These calculated values have been blurred a little, so none is exact

approximate HSE06 run on 4H-SiC (space group P63mc), substitutional B on the C sublattice paired with a Si vacancy (remark: B_C–v_Si(0) can rearrange into a lower defect; B_C–v_Si can rearrange into a lower defect; v_Si can rearrange into a lower defect) finished: binding energy of the neutral pair = 1.59 eV
approximate HSE06 run on α-Al2O3, Ge_Al substitutional defect with the Ca-on-Al substitution as its nearest neighbour (remark: some electrons of Ca_Al–Ge_Al(-4) may be the host's own; some electrons of Ge_Al(-3) may be the host's own) finished: complex binding energy, Ca_Al(-1) + Ge_Al(-3) → Ca_Al–Ge_Al(-4) = -0.85 eV